Estimated by a model fitted to DFT

film of orthorhombic PdSi (011) on tetragonal MoO₂ (100)
functional: ML-estimated r2SCAN+rVV10
work of separation (WoS): 1.4 J m⁻²

film of Cu3Au-type PaIr₃ (111) on B2 PrMg (110)
functional: ML-estimated r2SCAN+rVV10
work of separation (WoS): 3.2 J m⁻²

F-43m InP(110) on Pnma LaScO3(100)
functional: ML-estimated r2SCAN+rVV10
work of separation (WoS): 1.3 J m⁻²

film of B2 YAg (110) on orthorhombic InGaN₂ (010) [wurtzite (10-10)]
functional: ML-estimated r2SCAN+rVV10
remark: this method failed a lab check: work of separation
work of separation (WoS): 2.9 J m⁻²

film of TiO₂ (101) (I4₁/amd) on orthorhombic Sr₂Si (100)
functional: ML-estimated r2SCAN+rVV10
work of separation (WoS): 1.4 J m⁻²

film of cubic Nb₃Al₂C (100) on cubic TaN (100)
functional: ML-estimated r2SCAN+rVV10
work of separation (WoS): 3.8 J m⁻²

film of cubic Ir (111) on α-Pt₂Si (112)
functional: ML-estimated r2SCAN+rVV10
work of separation (WoS): 3.8 J m⁻²

film of fcc Pd (100) on bcc W (111)
functional: ML-estimated r2SCAN+rVV10
work of separation (WoS): 4.9 J m⁻²